A fitted model's guesses for materials that may not exist

ML-DFT (r2SCAN) run on ScTiNi2Sn2 (P-4m2), neutral Ni-site vacancy (V_{Ni}), Ni-rich conditions finished: E_form = 1.35 eV